compound  symmetry  system  theory  remark  result
Cu2HgBr2Cl2  Fmmm  -  ML-r²SCAN+rVV10  -  hole mass 2.99 m_0
Na2CuS3  P-1  (010) surface  ML-DFT-r2SCAN  -  ionization potential (IP) 4.14 eV
CuHg2AlS4  Pmn21  -  ML-DFT-r2SCAN  -  shear modulus 23.0 GPa
Ca6Al2NF  Fm-3m  -  ML-DFT-HSE06  -  predicted E_g 0.00 eV
LaRh2 on top of Si(111)  -  -  ML-r²SCAN with HSE06 band edges  this method failed a lab check  electron barrier height 0.57 eV
Ge0.9375Sn0.0625/In0.25Ga0.75As heterojunction, (110) orientation, at the in-plane lattice constant of Si0.75Ge0.25  -  -  ML-HSE06 + spin-orbit coupling  this method failed a lab check  conduction-band edge of In0.25Ga0.75As above that of Ge0.9375Sn0.0625 0.06 eV
Sr2SiSb4  I-42d  -  ML-DFT-r2SCAN  -  shear modulus 14.7 GPa
Cu(001)/VC(110) stack  -  -  ML-r²SCAN+rVV10  this method failed a lab check  ideal work of separation 3.65 J m-2
InGa2O4  C2/m  temperature: 300  ML-DFT-r2SCAN  -  κ_L (avg., isotopically pure, 300 K, r2SCAN-BTE) 12.0 W/m·K
(107)-oriented ThSi2-type gadolinium disilicide surface  -  -  ML-DFT-r2SCAN  -  E_vac − E_F 3.98 eV
SrSn2Br6·5H2O  C2/c  -  ML-DFT-r2SCAN  -  optical dielectric constant calculated with r2SCAN 3.57
Hf  P63/mmc  dilute Ni solute  ML-DFT-r2SCAN  -  ΔH_sol (elemental solute reference) 0.69 eV
amorphous SiO2/HfO2 with an oxide layer of P, at 3.6×10¹⁴ cations/cm²  -  -  ML-DFT-r2SCAN  a learned potential made the glass; this method failed a lab check; the HfO2 is largely crystalline  ΔV_th -0.478 V
GeAsSe(001) (Pnna)/Al2O3(01-12) (R-3c) interface  -  -  ML-r²SCAN+rVV10  this method failed a lab check  ideal work of separation 0.43 J m-2
Y2O3–Al2O3 glass (54 mol% Y2O3, 46 mol% Al2O3)  -  -  ML-DFT-r2SCAN  a learned potential made the glass  static relative permittivity 14.1
Rh(001)/LiYF4(112) stack  -  -  ML-r²SCAN+rVV10  this method failed a lab check  ideal work of separation 0.63 J m-2
As2SO6(001) (P21212) with a TbAsO4(110) (I41/amd) overlayer  -  -  ML-r²SCAN+rVV10 with HSE06 band edges  4f levels left out  valence-band edge of TbAsO4 above that of As2SO6 -0.91 eV
1L-GaSe/Ru(10-11)  -  -  ML-r²SCAN+rVV10 with HSE06 band edges  this method failed a lab check  electron barrier height 0.96 eV
(10-14)-oriented La2CoGaO6 surface  R-3  from the bulk band edges  ML-DFT-HSE06  -  ionization potential (IP) 7.26 eV
ZrMo2 on top of Si(110)  -  -  ML-r²SCAN with HSE06 band edges  this method failed a lab check  electron barrier height 0.35 eV
MnFeCo2Al3  I4mm  -  ML-DFT-r2SCAN  -  predicted E_g 0.00 eV
crystalline Ti3YN4 on amorphous HfO2 with 2 O/nm² between them  -  -  ML-DFT-r2SCAN  a learned potential made the glass; this method failed a lab check  effective work function (EWF) 4.05 eV
Ba2Ti6O13  C2/m  (110) surface  ML-DFT-r2SCAN  -  surface formation energy 0.97 J m-2
RbLi2I3  Cmcm  -  ML-r²SCAN and r²SCAN+rVV10  -  optical dielectric constant 3.15
Mg(BrO3)2·H2O  P21/c  -  ML-DFT-HSE06  -  predicted E_g 6.23 eV
Fe2Mn8As  I23  -  ML-DFT-r2SCAN  -  plasma frequency ω_p 1.64 eV
Y5Ge3 on top of InP(001)  -  -  ML-DFT-r2SCAN  -  interface energy -1.10 J m-2
La2ScHfAs4  P2/m  -  ML-DFT-r2SCAN  -  bulk elastic modulus 89 GPa
a-SiO2/a-HfO2 (oxide layer: 50% Ga + 50% Ge)  -  -  ML-DFT-r2SCAN  a learned potential made the glass; this method failed a lab check; the HfO2 is largely crystalline  ΔV_th 0.069 V
a-Al0.8La0.2O1.5/SiGe insulator-semiconductor interface  -  -  ML-r²SCAN with hybrid band edges  a learned potential made the glass; this method failed a lab check  conduction-edge offset (Al0.8La0.2O1.5 relative to SiGe) 2.31 eV
Sb3Te61Se36 glass (at.%)  -  -  ML-r²SCAN+rVV10  a learned potential made the glass  Young's modulus (Y) 17.7 GPa
C4H7K3O12P2  P-1  -  ML-DFT-r2SCAN  -  shear modulus 11.5 GPa